Surrogate-model predictions

We ran ML-estimated r2SCAN on migration of interstitial Ta in CdTe [F-43m] (zinc-blende, charge +1) and found that its migration energy is 0.81 eV.

When a nearest-neighbor pair of an extra, interstitial Mn atom and substitutional Ga on the Sc sublattice in bixbyite Sc2O3 is calculated with ML-predicted HSE06, the binding energy at E_F = the conduction band's bottom is 0.25 eV.

We ran ML-estimated r2SCAN on arsenic migration by the interstitial mechanism in GeO2 [P3121] (α-quartz, charge +5) and found that its long-range migration barrier is 1.38 eV.

We ran ML-predicted HSE06 on Se_Ge bound to a nearest-neighbour Ge vacancy in charge state +2 in Ge [Fd-3m] (diamond-cubic) and found that its migration barrier is 1.5 eV.

We ran ML-predicted HSE06 on a complex of interstitial Fe and a vacant N site at nearest-neighbour separation in cubic BN and found that its neutral complex dissociation energy is 4.34 eV.

When N on Si's site next to interstitial Na in silicon is calculated with ML-HSE06, the charge-conserving binding energy for N_Si(0) + Na_i(+1) → N_Si–Na_i(+1) is 0.31 eV.

We ran surrogate HSE06 on a complex of O at a site normally held by As and an extra Cu atom between lattice sites at nearest-neighbour separation in zinc-blende GaAs [F-43m] and found that its defect-pair binding energy for O_As(-1) + Cu_i(+1) → O_As–Cu_i(0) is 1.06 eV.

We ran ML-estimated HSE06 on Mg on the Ga sublattice directly beside an interstitial Ga atom in β-Ga2O3 and found that its binding energy (positive if they attract) (between neutral defects) is 4.17 eV.

When interstitial Co atoms with charge +3 in HfO2 (monoclinic) is calculated with surrogate r2SCAN, the energy barrier for diffusion (excluding formation) is 3.69 eV.

We ran ML-HSE06 on F substituting for O paired with a Ni atom at an interstitial site in theta-Al2O3 and found that its binding energy when E_F lies at the valence band's top is -1.43 eV.

We ran ML-HSE06 on the 1NN complex of interstitial F with substitutional Be on the C site in cubic diamond (C) (remark: shallow levels aren't counted) and found that its transition level for -2/-3 relative to the VBM is 4.47 eV.

When C substituting for Si paired with Fe at a Si site in orthorhombic Si2N2O is calculated with ML-HSE06, the complex binding energy with E_F at the conduction band's bottom is -1.07 eV.

When the La_Zn-Sb_Zn complex in wurtzite ZnO [P63mc] is calculated with ML-estimated HSE06 (remark: shallow levels aren't counted), the +2/+1 charge-state transition energy above the VBM is 2.37 eV.

We ran ML-predicted HSE06 on a nearest-neighbor pair of a S_C substitution and Cl replacing a Si atom in 4H-SiC and found that its complex binding energy for total charge +3 is 0.2 eV.

When the complex formed by the vanadium interstitial and silicon on the aluminum site in wurtzite aluminium nitride [P63mc] is calculated with ML-HSE (remark: shallow levels aren't counted), the (3+/2+) charge transition level above the VBM is 2.1 eV.

When substitutional Li on the La sublattice next to interstitial H in hexagonal La2O3 is calculated with ML-estimated HSE06, the defect-pair binding energy for Li_La(-2) + H_i(-1) → Li_La–H_i(-3) is -0.01 eV.

When the As_Ga substitutional defect directly beside the N_i defect in hexagonal GaN is calculated with surrogate HSE06, the binding energy of the complex formed via As_Ga(+2) + N_i(0) → As_Ga–N_i(+2) is 0.45 eV.

We ran ML-predicted HSE06 on P on Ge's site next to Sc on Si's site in zinc-blende SiGe [F-43m] (an ordered alloy) and found that its binding energy for P_Ge(+1) + Sc_Si(-1) → P_Ge–Sc_Si(0) is 0.94 eV.

When Ta at a W site next to a Ti_W substitution in 2H-WSe2 is calculated with ML-estimated HSE06, the neutral complex dissociation energy is 0.09 eV.

We ran ML-estimated HSE06 on N occupying one O site adjacent to the Mo_Sn substitutional defect in rutile SnO2 (remark: shallow levels aren't counted) and found that its CBM-referenced depth of ε(+6/+5) is 2.71 eV.

We ran surrogate HSE06 on a complex of Ca substituting for In and N on the P sublattice at nearest-neighbour separation in zinc-blende InP and found that its E_B (neutral) is 0.54 eV.

We ran ML-r2SCAN on B migration by the vacancy mechanism in Al [Fm-3m] (fcc, on Al's site, paired with a vacancy of Al) and found that its migration enthalpy is 1.37 eV.

We ran surrogate r2SCAN on the -1 state of diffusing Br interstitials in SiO2 (α-quartz) and found that its migration enthalpy is 0.22 eV.

We ran ML-predicted HSE06 on I substituting for As next to Si substituting for As in cubic BAs [F-43m] (remark: shallow levels aren't counted) and found that its transition level for +1/-1 relative to the VBM is 1.74 eV.

We ran estimated r2SCAN on Ti in interstitial configuration, q = +4 in In0.5Ga0.5As, with In and Ga in alternate (001) planes (the real alloy is mostly random) and found that its activation energy for migration is 1.51 eV.

When substitutional B on the Si sublattice paired with C substituting for N in beta-Si3N4 [P63/m] is calculated with surrogate HSE06, the neutral complex dissociation energy is 1.9 eV.

We ran ML-HSE06 on a nearest-neighbor pair of F replacing a S atom and a Ca_Mo substitution in 2H-MoS2 and found that its binding energy (positive if they attract) (Ca_Mo(-2) + F_S(+1) → Ca_Mo–F_S(-1)) is 2.15 eV.

We ran ML-estimated HSE06 on a N atom at an interstitial site beside Lu substituting for Zr in monoclinic ZrO2 and found that its binding energy with pair and constituents neutral is 2.51 eV.

We ran estimated HSE06 on vanadium at an interstitial site complexed with a Ga dopant on a W site in 2H-tungsten(IV) sulfide [P6₃/mmc] and found that its binding energy E_b (energy released on pairing) for Ga_W′′ + vanadiumᵢ•• -> (Ga_W–vanadiumᵢ)× is 2.38 eV.

When a complex of the Na-on-Zn substitution and substitutional Mn on the Zn site at nearest-neighbour separation in zinc-blende ZnSe [F-43m] is calculated with surrogate HSE06, the binding energy (positive if they attract) (Mn_Zn(0) + Na_Zn(-1) → Mn_Zn–Na_Zn(-1)) is 0.11 eV.

When Si on Zn's site next to Sn on Zn's site in zinc-blende ZnS is calculated with ML-predicted HSE06 (remark: shallow levels aren't counted), the +4/+2 level relative to the VBM is 0.95 eV.

We ran estimated HSE06 on Cl substituting for Sb in the first coordination shell of the Sb_i defect in zinc-blende GaSb (remark: shallow levels aren't counted) and found that its position of the 0/-1 level above the VBM is 0.59 eV.